Surrogate-model predictions

{"compound": "litharge-type SnO", "system": "1NN complex of Si at a site normally held by Sn with the K-on-Sn substitution", "method": "ML-HSE06", "binding energy at E_F = mid-gap [eV]": 0.32}